Surrogate-model predictions

compound  symmetry  case  functional  remark  result
baddeleyite-type HfO₂  -  arsenic–silicon complex (As_{Hf}–Si_{Hf})  ML-predicted hybrid DFT (HSE06)  shallow levels aren't counted  ε(3−/4−) − Ev 5.18 eV
alpha-quartz SiO₂  P3₂21, #154  hafnium–sulfur complex (Hf_{Si}–S_{O})  ML-estimated hybrid DFT (HSE06)  shallow levels aren't counted  ε(0/2−) − Ev 7.26 eV
beta-Ga₂O₃  -  chlorine–niobium complex (Cl_{O}–Nb_{Ga})  ML-estimated hybrid DFT (HSE06)  shallow levels aren't counted  ε(2+/+) − Ev 3.01 eV
monoclinic ZrO2  P21/c  Ge on Zr's site next to Zn on Zr's site  ML-estimated hybrid DFT (HSE06)  shallow levels aren't counted  ε(+/0) − Ev 0.62 eV
theta-Al₂O₃  -  carbon–hafnium complex (C_{O}–Hf_{Al})  ML-predicted hybrid DFT (HSE06)  shallow levels aren't counted  ε(5+/4+) − Ev 0.68 eV
4H-SiC  -  molybdenum–hydrogen complex (Mo_{Si}–Hᵢ)  ML-predicted hybrid DFT (HSE06)  shallow levels aren't counted  ε(+/0) − Ev 1.55 eV
HfZrO₄  Pc, #7  tungsten–lithium complex (W_{Zr}–Liᵢ), atomically ordered alloy  ML-estimated hybrid DFT (HSE06)  shallow levels aren't counted  ε(−/2−) − Ev 4.78 eV
hexagonal GaN  -  fluorine–niobium complex (F_{N}–Nb_{Ga})  surrogate hybrid DFT (HSE06)  shallow levels aren't counted  ε(+/0) − Ev 2.61 eV
diamond cubic Si  Fd-3m  interstitial Cl next to interstitial Ni  surrogate hybrid DFT (HSE06)  shallow levels aren't counted  ε(+/0) − Ev 1.02 eV
A-type La₂O₃  -  silicon–zinc complex (Si_{O}–Zn_{La})  ML-hybrid DFT (HSE06)  shallow levels aren't counted  ε(2−/3−) − Ev 3.91 eV
2H-MoS2  P63/mmc  W on Mo's site next to interstitial Cu  ML-estimated hybrid DFT (HSE06)  shallow levels aren't counted  ε(+/0) − Ev 1.17 eV
cuprite (Cu₂O)  -  cobalt–lithium complex (Coᵢ–Liᵢ)  estimated hybrid DFT (HSE06)  shallow levels aren't counted  ε(2+/+) − Ev 0.94 eV
wurtzite AlN  P6₃mc, #186  vacancy–carbon complex (V_{Al}–Cᵢ)  ML-estimated hybrid DFT (HSE06)  shallow levels aren't counted  ε(3+/+) − Ev 0.81 eV
β-Si3N4  P63/m  Ga on Si's site next to Ge on Si's site  ML-estimated hybrid DFT (HSE06)  shallow levels aren't counted  ε(0/−) − Ev 0.56 eV
InGaZnO₄  P2/m, #10  silicon–tantalum complex (Si_{O}–Ta_{In}), atomically ordered alloy  ML-predicted hybrid DFT (HSE06)  shallow levels aren't counted  ε(2+/+) − Ev 1.82 eV
h-BN  P63/mmc  B on N's site next to interstitial F  ML-estimated hybrid DFT (HSE06)  shallow levels aren't counted  ε(−/3−) − Ev 5.01 eV